# ML estimates for possibly hypothetical materials (not calculations)

With ML-HSE06 with spin–orbit coupling, we obtain for ordered RuSe₁.₅S₀.₅ [R3̄] an electron effective mass of 0.4 electron masses. With ML-r2SCAN meta-GGA, we obtain for (W,Ti)Ox-inserted amorphous SiO₂/HfO₂ (inserted cations: 75% W, 25% Ti) (remark: a learned potential made the glass; this method failed a lab check; the HfO2 is largely crystalline) a threshold shift of -0.19 V. Calculations on AuSc₂(100) [Pnma] with ML-r2SCAN meta-GGA yield a work function of 2.9 eV. Calculations on the In₀.₁₂₅Ga₀.₈₇₅As₀.₂₅Sb₀.₇₅–In₀.₆₂₅Ga₀.₃₇₅As₀.₆₈₇₅Sb₀.₃₁₂₅ heterointerface, pseudomorphic on GaSb(001) with ML-HSE06 with spin–orbit coupling (remark: this method failed a lab check) yield a hole barrier from the first layer into the second of 0.2 eV. With ML-HSE06 on a learned potential's paths, we obtain for Eu vacancy diffusion in Eu₄OCl₆ [P6₃mc] (ion charge: 2, path: the easiest) a migration barrier of 1.7 eV. Calculations on amorphous Te-Se-As (28 at.% Se and 5 at.% As, balance Te) with ML-r²SCAN+rVV10 (remark: a learned potential made the glass) yield a density of 5.4 g/cm³. Calculations on amorphous silicon phosphorus aluminum oxide (Si₀.₇₅P₀.₂₁Al₀.₀₄O₂.₀₈₅) with ML-r²SCAN+rVV10 (remark: a learned potential made the glass) yield a density of 2.3 g/cm³. With ML-r²SCAN+rVV10, we obtain for amorphous aluminum silicon strontium oxide (Al₀.₇₄Si₀.₁₇Sr₀.₀₉O₁.₅₄) (remark: a learned potential made the glass) a density of 3.1 g/cm³. With ML-r²SCAN with HSE06's shift, we obtain for amorphous S-Ge-As (32 at.% Ge and 20 at.% As, balance S) (remark: a learned potential made the glass; this method failed a lab check) an estimated Tauc gap of 1.5 eV. With ML-r2SCAN meta-GGA, we obtain for ZnLiBO₃(221̄) [Cc] (from the bulk band edges) an ionization energy of 6.7 eV. Calculations on Rh₆NiW [C2/m] with ML-r2SCAN meta-GGA yield a bulk modulus of 278 GPa. Calculations on amorphous Fe-B-W (15 at.% B and 3 at.% W, balance Fe) with ML-r2SCAN meta-GGA (remark: a learned potential made the glass) yield a density of 8.0 g/cm³. Calculations on Li3La5Ti6Nb2O26 [P2] with ML-r2SCAN meta-GGA yield a mean lattice thermal conductivity with one isotope of each element at 300 K by the Boltzmann equation in r2SCAN of 2.2 W/(m K). With ML-r2SCAN meta-GGA, we obtain for WSc₂C₃ [C2/m] an estimated band gap of 0.0 eV. With ML-r2SCAN meta-GGA, we obtain for the interface between crystalline Mo₃NbC₄ and Al₂O₃ (remark: a learned potential made the glass; this method failed a lab check) an effective work function of 4.2 eV. Calculations on Fm-3m LiBr(110) on F-43m SiGe(110) with ML-r²SCAN+rVV10 with HSE06 band edges yield a valence offset (film less substrate) of -3.5 eV. Calculations on InZn₃Ni₂(213̄0) [P6/mmm] with ML-DFT (PBEsol) yield a surface energy of 1.4 J/m². Calculations on amorphous Si48Ta38Mg14 oxynitride with 34% N with ML-HSE06 hybrid DFT (remark: a learned potential made the glass) yield an estimated gap with tail states of 3.4 eV. With ML-r2SCAN meta-GGA, we obtain for Ni alloyed with I (T = 450 K) a free energy of segregation to grain boundaries of -1.3 eV. Calculations on Zn₅NbTi₃Sc(111) [Pm3̄m] with ML-DFT (PBEsol) yield a work function of 3.9 eV. Calculations on Na₈SrCdW₄ReO₂₄V [P1] with ML-HSE06 hybrid DFT yield an estimated band gap of 4.8 eV. Calculations on Cd₄CsAs₃ [P4/mmm] (at 300 K) with ML-r²SCAN+rVV10 yield an isotopically pure lattice thermal conductivity of 1.0 W/(m K). With ML-r2SCAN meta-GGA, we obtain for Y5Si3 on Ge(001) an interface energy of -0.6 J/m². With ML-r²SCAN with hybrid band edges, we obtain for amorphous Ca0.8Hf0.2O1.2 on GaN (remark: a learned potential made the glass; this method failed a lab check) an electron barrier of 1.3 eV. Calculations on VDyO₄ [I4₁/a] with ML-r2SCAN meta-GGA yield an electronic permittivity of 4.7. With ML-r2SCAN meta-GGA, we obtain for Ba6SmRuRhO11 [P213] an electronic permittivity of 5.2. With ML-r2SCAN meta-GGA, we obtain for the SiGe(001)–NbRh interface an interface energy of -0.1 J/m². Calculations on Ta₇Si(110) [P4/mbm] with ML-r2SCAN meta-GGA yield a work function of 4.0 eV. Calculations on Tl₃RbCs₂Cl₆ [C2/m] with ML-r²SCAN+rVV10 yield an electron effective mass of 0.6 electron masses. Calculations on Sr₂Ge₃O₈(100) [P2₁/c] (from the bulk band edges) with ML-r2SCAN meta-GGA yield an ionization energy of 7.0 eV. Calculations on Au(110) [Fm3̄m] on top of CuI(110) [F4̄3m] with ML-r²SCAN+rVV10 with HSE06 band edges (remark: this method failed a lab check) yield an electron barrier of 1.8 eV. Calculations on Rh₅Ni₁₀In₉(011̄2) [R3] with ML-r2SCAN meta-GGA yield a work function of 4.5 eV.